Hf2ON2 [P-3c1], Ru on Hf's site by ML-hybrid DFT (HSE06) (remark: further charges may be stable) → charge-state transition level (0/+1) referenced to the VBM 0.78 eV
Eu3Zn2Si6B4 [I4/mmm] by ML-DFT (PBEsol) → intrinsic resistivity at 300 K 36.9 μΩ·cm
Sr2Si5N8 [Pmn21], N_Si defect, under the most favorable growth conditions for the defect by ML-r2SCAN with HSE06 band edges (remark: further charges may be stable) → defect formation enthalpy with the Fermi energy at midgap 7.71 eV
Nd2OS2 [P21/c], V_Nd[0] defect, Nd-rich growth conditions by ML-DFT (r2SCAN) → defect formation energy 9.81 eV
Rb18Ti4O17 [C2/c] by ML-MS2 → formation energy -2.01 eV atom⁻¹
SrAl2O4 [P21/c] by ML-DFT (r2SCAN) → average electron effective mass 0.43 mₑ
amorphous Ge38S35Te27 by ML-r2SCAN+rVV10 (remark: a learned potential made the glass) → modulus of elasticity in tension 22.9 GPa
AgCd2GaSe4 [I-42m], Si_Ga defect by ML-r2SCAN+rVV10 with HSE06 band edges (remark: further charges may be stable) → charge-state transition level (0/+1) referenced to the VBM 1.43 eV
Na3SbO3 [I-43m], N on O's site by ML-hybrid DFT (HSE06) (remark: further charges may be stable) → charge-state transition level (−1/0) referenced to the VBM 2.02 eV
amorphous SiO2/HfO2 with an oxide layer of 75% B and 25% Te by ML-DFT (r2SCAN) (remark: a learned potential made the glass; this method failed a lab check; the HfO2 is largely crystalline) → threshold-voltage change (ΔV_TH) -0.567 V
bilayer Ba3Si4O10(OH)2 by ML-r2SCAN+rVV10 (remark: this method failed a lab check) → interfacial work of separation 0.322 J/m2
amorphous Se52As43In5 by ML-r2SCAN with HSE06's shift (remark: a learned potential made the glass; this method failed a lab check) → estimated Tauc optical gap 1.41 eV
ZrO2 covered by crystalline NiW by ML-DFT (r2SCAN) (remark: a learned potential made the glass; this method failed a lab check) → EWF 4.06 eV
Pd2GaAl [P21] by ML-DFT (r2SCAN) (remark: without LO-TO splitting) → highest optical phonon frequency at Γ 315 cm-1
(001)-oriented SrSnF4 surface [P4/mmm], from the bulk band edges by ML-hybrid DFT (HSE06) → ionization potential 6.29 eV
Li6NCl3 [I212121], N_Cl defect by ML-hybrid DFT (HSE06) (remark: further charges may be stable) → charge-state transition level (−1/0) referenced to the VBM 1.16 eV
Pb(111) on top of TiAl-terminated Ti3AlN(111) by ML-r2SCAN+rVV10 (remark: this method failed a lab check) → ideal work of separation (W_sep) 2.25 J/m2
SnCuTaO4 [P-1] by ML-HSEsol → estimated bandgap 2.22 eV
TlC6OF5 [P-1] by ML-GW (G0W0@HSE06) → estimated bandgap 5.44 eV
W [Pm-3n], dilute Re solute by ML-DFT (r2SCAN) → enthalpy of dissolution of the solute from its elemental form 0.13 eV
monolayer InSe contacted by Ir(100) by ML-r2SCAN+rVV10 → unrelaxed work of separation W_sep 2.04 J/m2
Y2Cr3Ge5 [Ibam] by ML-DFT (r2SCAN) → elastic shear modulus 54 GPa
(100)-oriented YSbO4 surface [P21/c] by ML-DFT (r2SCAN) → ionization potential 6.25 eV
Cs4I3Br [Cmmm] by ML-r2SCAN+rVV10 → effective mass of holes 3.4 mₑ
ScRhO3 [Imma] by ML-DFT (r2SCAN) → effective mass of holes 1.89 mₑ
U2TaO6 [I4/mmm] by ML-DFT (r2SCAN) → estimated bandgap 0.00 eV
ZrO2 covered by crystalline Mo3PtC4 by ML-DFT (r2SCAN) (remark: a learned potential made the glass; this method failed a lab check) → EWF 4.31 eV
Zn2GeO4 [Pnma] by ML-DFT (r2SCAN) → mean linear CTE at room temperature 3.3 10⁻⁶/K
Ba2PtTiS6 [Fm-3m] by ML-r2SCAN+U → bulk modulus K 79 GPa
SrMgF4 [Cmc21], S on F's site by ML-r2SCAN with HSE06 band edges (remark: further charges may be stable) → charge-state transition level (−1/0) referenced to the VBM 4.53 eV
amorphous In5Ge5Te68Se22 by ML-r2SCAN with HSE06's shift (remark: a learned potential made the glass; this method failed a lab check) → estimated Tauc optical gap 0.64 eV
CaBe2As2 [Pnma] by ML-DFT (r2SCAN) → lattice contribution to the thermal conductivity at room temperature (directional average, single isotope per element, r2SCAN + BTE) 7.2 W/mK